Learned estimates of DFT results (not simulated directly)

formula, space group, method, Im ε_inter at ħω = 5 eV
CoEr₂Ge₄, "Amm2, No. 38", ML-r²SCAN, 10.9
ordered Ce₃In₀.₅Ga₀.₅, "P4/mmm, No. 123", ML-r²SCAN, 6.73
Y₃Ni₂GeRh₆, "P4₂/mmc, No. 131", ML-r²SCAN, 9.6
Ag₄BaSi₂, "Cmmm, No. 65", ML-r²SCAN, 5.50
RhIn₃Zn₁₀La₃, "P2/m, No. 10", ML-r²SCAN, 6.91
VAl₄NbLa₂O₂, "Cm, No. 8", ML-r²SCAN, 7.53
Ho₃Y, "Pmmn, No. 59", ML-r²SCAN, 3.78
CdTb, "P2/m, No. 10", ML-r²SCAN, 5.45
Sr9Cd5Ag3Pb15, P-4m2, ML-r²SCAN, 4.45
InNi₂Y₂, "I4/mmm, No. 139", ML-r²SCAN, 6.17
PbMnSb, "F4̄3m, No. 216", ML-r²SCAN, 7.59
SnCuGaInGe₂, "C2/m, No. 12", ML-r2SCAN+rVV10, 5.32